Every entry in this file is a machine-learned estimate of what the listed functional would return, not a calculated or measured result. Some random noise has been added.

Question: For a defect pair of Mo substituting for Al and the Li interstitial (Mo_Al–Liᵢ) in corundum (aluminum(III) oxide), what is the binding energy (positive if they attract) (between neutral defects) in surrogate HSE06? Answer: about 0.8 eV.
Going by surrogate HSE06, the interstitial trapping energy for the vacancy-dopant cluster Te2V in diamond cubic Si (Fd-3m) with the Mn_i defect attached (remark: all defects neutral) should be 1.52 eV.
The predicted separation energy per unit area (after relaxation, impurity kept on the side that minimizes the energy) for the Sn (100)/CaF2 (111) boundary decorated with 6.1 atoms/nm² of B (remark: not checked against measurements), using surrogate r2SCAN, is 0.33 J m⁻².
The surrogate r2SCAN number for the interfacial segregation energy (energy at the preferred interface site, taking the semiconductor interior as zero) of Zr3In on Si (100) with a substitutional P atom at the interface (remark: an idealized interface) is -0.97 eV.
Surrogate HSE06 | Zn on Ge's site next to interstitial Hf in zinc-blende SiGe (F-43m, an ordered alloy) | binding energy (positive if they attract) (between neutral defects) | 2.19 eV
Checked the surrogate r2SCAN interfacial segregation energy for the B-on-Si substitution at the Lu0.8Ti0.2O1.6/Si (100) interface (remark: an idealized interface; a learned potential made the glass) and got -0.5 eV.
The surrogate r²SCAN+rVV10 result for the relaxed film-substrate work of separation of an interface holding P at 4.9 atoms per nm² between Cu (111) and Ti-ended Ti5Si3 (10-11) (remark: this method has passed no lab check, and failed one on pairs that react) is 2.0 J m⁻².
Density functional theory with surrogate r2SCAN puts the work of separation after relaxation for the interface between Nb (110) and YF3 (010) containing 1.2e15 Zr atoms per square centimetre (remark: not checked against measurements) at 0.6 J m⁻².
Turning to Pt (111) on PtCoO2 (01-12) with Mg impurities at 5.8e14 cm⁻² where the two meet (remark: not checked against measurements), the surrogate r2SCAN relaxed work of adhesion amounts to 1.74 J m⁻².
[surrogate r2SCAN] The segregation energy (negative when the best interface site is more stable than a site inside the semiconductor) for Ga occupying one Ge site at the interface that Ge (110) forms with Nb2AlC (MAX phase) (remark: an idealized interface) is about -0.5 eV.
If surrogate r²SCAN+rVV10 is used for the Sr (111)/V2C (111) interface with 1.88 ML of H (remark: this method has passed no lab check, and failed one on pairs that react), the resulting relaxed separation energy per unit area is 1.66 J m⁻².
Based on surrogate HSE06, the association energy (neutral defects, positive means attraction) for a Ta substitutional on Si neighboring an As substitutional on Si in zinc blende Si<sub>0.5</sub>Ge<sub>0.5</sub> (an ordered alloy) is estimated at 0.9 eV.
